Compound  Space group  Functional  Mean linear CTE at 300 K [×10⁻⁶ K⁻¹]
BaB4Se7  Pmn2_1, no. 31  ML-r²SCAN+rVV10  10.1
Zr4Cu2Si2Ni  Pmc2_1, no. 26  ML-r2SCAN  9.1